Properties predicted by machine learning for materials that may not exist (not calculations):

crystal; space group; system; functional; remark; result
Ca2PtCu3; R-3m; -; ML-r2SCAN meta-GGA; -; bulk modulus 91 GPa
Cu24V2O15; I41/a; -; ML-r²SCAN+U; -; shear modulus 9 GPa
TiV2O6; I-42d; -; ML-r²SCAN+U; -; hole mass 5 m_e
a-C18B45N16Si21 (mass density 2.329 g cm⁻³); -; -; ML-r²SCAN+rVV10; a learned potential made the glass; Young's modulus 201 GPa
K3Ca3Bi6MoO17; P-1; -; ML-r2SCAN meta-GGA; -; electronic permittivity 4.5
LaTe/GaAs(100) Schottky junction; -; -; ML-r²SCAN with HSE06 band edges; this method failed a lab check; electron barrier 0.6 eV
Bi(0001) coating on TiSi-terminated Ti5Si3(10−11); -; -; ML-r²SCAN+rVV10; this method failed a lab check; work of separation 1.5 J/m²
Pr3C2S8Cl; C2/c; (20-1) surface; ML-r2SCAN meta-GGA; -; surface energy 0.3 J/m2
Pt2Si(100) [I4/mmm] on a SrTiO3(100) [Pm-3m] substrate; -; -; ML-r²SCAN+rVV10 with HSE06 band edges; this method failed a lab check; electron barrier 0.6 eV
a-Sb43Ge12Te45; -; -; ML-r²SCAN+rVV10; a learned potential made the glass; Young's modulus 24 GPa
HfTa3Nb6Al2Pt12; Cmmm; -; ML-r2SCAN meta-GGA; -; plasma frequency 4.5 eV
P-3m1 NiTe2(0001) on I41md NbP(101); -; -; ML-r²SCAN+rVV10; this method failed a lab check; work of separation 1.4 J/m²
monolayer GaTe in contact with Ta(111); -; -; ML-r²SCAN+rVV10 with HSE06 band edges; this method failed a lab check; electron barrier 1.2 eV
InCrO3(SeO3); Pm; (10-1) surface; ML-r²SCAN+U+rVV10; -; ionization potential 6.6 eV
LiCd2InTe4; I-42m; In_i, at the allowed chemical potentials that minimize its formation energy; ML-r²SCAN+rVV10 with HSE06 band edges; further charges may be stable; formation energy with Fermi level in mid gap 1.5 eV
beta-W; -; isolated Pt solute atom; ML-r2SCAN meta-GGA; -; heat of solution from its element -0.1 eV
Mg8PdPt2; Immm; (121) surface; ML-r2SCAN meta-GGA; -; work function 3.7 eV
amorphous 54Ga2O3-38Al2O3-8La2O3 (mol%); -; -; ML-r2SCAN meta-GGA; a learned potential made the glass; estimated gap with tail states 3.5 eV
SrSi/β-Ga2O3(-201) Schottky junction; -; -; ML-r²SCAN with HSE06 band edges; this method failed a lab check; electron barrier -0.3 eV
PtAl7F24; C2/m; -; ML-r2SCAN meta-GGA; -; electron effective mass 18 m_e
CaBr2(010) [Pnnm]/CuSbS2(001) [Pnma]; -; -; ML-r²SCAN+rVV10 with HSE06 band edges; -; valence offset (film less substrate) -1.7 eV
LaTiRh; P4/nmm; (102) surface; ML-r2SCAN meta-GGA; -; work function 3.1 eV
Au8In2Al3; Cmmm; -; ML-r2SCAN meta-GGA; -; formation energy -0.3 eV/atom
Ca2ZnO3; P-3m1; F on O's site; an ML model of the study of a defect (r²SCAN, against HSE06's band edges); further charges may be stable; defect's formation energy in mid-gap, under the growth that favours it -0.1 eV